* Ga2CuNi2Ge2Pd (space group C2/m): ML-r2SCAN (remark: without LO-TO splitting) highest-frequency Γ mode without LO–TO splitting 278 cm⁻¹
* CaLiFeF6 (space group P-31c), neutral Fe vacancy, Fe-rich: ML-r2SCAN E_f 11.53 eV
* PdZn15S4O12 (space group Cm, No. 8): ML-r2SCAN estimated energy gap 0.49 eV
* Co6H9I2ClO9 (space group P-1): ML-r²SCAN+U heat of formation -1.00 eV atom⁻¹
* Cr3Cu5PRu6W4(100) slab (space group Pmn2_1, No. 31): ML-RPBE H adsorption energy (RPBE) -0.62 eV
* amorphous Ta92Ba8 oxide: ML-r²SCAN+rVV10 (remark: a learned potential made the glass) Young modulus 85 GPa
* C6H17AsN2O5(110) slab (space group P-1, No. 2), from the bulk band edges: ML-r2SCAN ionization potential 6.19 eV
* amorphous Ge21Si6Se73 (at.%): ML-HSE06 (remark: a learned potential made the glass) estimated E_g excluding tail states 2.43 eV
* BaMn2P3O12 (space group C2, No. 5): ML-r²SCAN+U and HSE06 static k value 9.9
* amorphous In39Ta34P27 oxide: ML-r2SCAN (remark: a learned potential made the glass) ε(0) 12.4
* RuSiAs3O11 (space group R-3c), neutral Ru vacancy, Ru-rich: ML-r2SCAN E_f 4.20 eV
* CaCO3(0001) slab (space group R-3c, No. 167): ML-r2SCAN surface formation energy 0.75 J m-2
* BeMg3Te4 (space group I-42m, No. 121): ML-HSEsol estimated energy gap 3.16 eV
* SrZn2P2 (space group P-3m1), (10-11) surface: ML-r2SCAN ionization potential 3.76 eV
* InP(100) with a V(100) overlayer, fit 2: ML-r²SCAN+rVV10 with HSE06 band edges (remark: this method failed a lab check) n-type Schottky barrier 0.47 eV
* LuPO4 (space group I4_1/amd, No. 141): ML-r2SCAN static k value 8.5
* PtCuBiSe3 (space group P2_12_12_1, No. 19): ML-r2SCAN high-frequency dielectric constant ε_∞ (r2SCAN) 21.2
* Sb2Te2Se(0001) on a hexagonal ZnS(10-10) [4H polytype] substrate: ML-r²SCAN+rVV10 with HSE06 band edges valence band lineup (Sb2Te2Se measured from ZnS) 1.32 eV
* amorphous Sb11As12Te77: ML-r²SCAN+D3 (remark: a learned potential made the glass) formation energy per atom 0.09 eV atom⁻¹
* PtBi2 on diamond(110): ML-r²SCAN with HSE06 band edges (remark: this method failed a lab check) n-type Schottky barrier 4.01 eV
* AgInTe2(110) on a HfSe3(10-1) substrate: ML-r²SCAN+rVV10 with HSE06 band edges valence band lineup (AgInTe2 measured from HfSe3) -0.06 eV
* PtLa8P3Te4(01-18) slab (space group R-3m, No. 166): ML-r²SCAN+rVV10 work function φ 3.10 eV
* amorphous Nb56Ge44 oxide: ML-r²SCAN with HSE06's shift (remark: a learned potential made the glass; this method failed a lab check) estimated optical band gap (Tauc) 4.52 eV
* Mg2Sn(110) on a Ca3BiN(110) substrate: ML-r²SCAN+rVV10 with HSE06 band edges valence band lineup (Mg2Sn measured from Ca3BiN) 0.06 eV
* ZrRu2 on top of Ga2AsSb(001): ML-r²SCAN with HSE06 band edges (remark: this method failed a lab check) n-type Schottky barrier 0.06 eV
* ordered CuFeTe0.5Se1.5 (space group C2, No. 5): ML-HSE06 estimated energy gap 1.15 eV
* Cu2CdSnTe4(001) with a MgSe(100) overlayer: ML-r²SCAN+rVV10 (remark: this method failed a lab check) work per unit area to separate the interface into two free surfaces 0.43 J m-2
* amorphous Ge41Sb22Se37 (at.%): ML-r²SCAN+rVV10 (remark: a learned potential made the glass) gravimetric density 5.16 g/cm3
* Au2Mo3N2 (space group P6_3/mmc, No. 194): ML-r²SCAN, quasi-harmonic to first order mean linear thermal expansion coefficient at 300 K from r2SCAN 8.9 ×10⁻⁶ K⁻¹
* AuAgNiMgBa8 (space group Cmmm, No. 65): ML-r2SCAN plasma frequency ω_p 1.93 eV
* TaMo7Si8 (space group Fm-3m, No. 225), Ta–Mo antisite pair, charge: 0: ML-r2SCAN energy cost of swapping two nearby atoms -0.12 eV
* PbTiO3/Ba0.5Ca0.5TiO3 on YScO3(001): an ML model of a dielectric-dependent hybrid + SOC (remark: this method failed a lab check) conduction band lineup (Ba0.5Ca0.5TiO3 measured from PbTiO3) 0.02 eV